Properties predicted by machine learning for possibly hypothetical materials (not simulated directly):

With ML-r2SCAN meta-GGA, we obtain for LaNi6Ge4 [P-6m2] an elastic modulus c$_{44}$ of 61.1 GPa. Calculations on BePd/zinc oxide (10-10) with ML-r2SCAN with HSE06 band edges (remark: this method failed a lab check) yield a φ$_{Bp}$ of 2.62 eV. With ML-r2SCAN meta-GGA, we obtain for Sr$_{2}$Al$_{4}$Ag$_{3}$Au$_{3}$ [P4/mmm] an elastic modulus c$_{13}$ of 62 GPa. Calculations on Nd$_{5}$Ga$_{2}$Co$_{15}$Si$_{3}$Ni$_{5}$ [P-4] with ML-r2SCAN meta-GGA yield a minimum plasma energy ħω_p of 1.75 eV.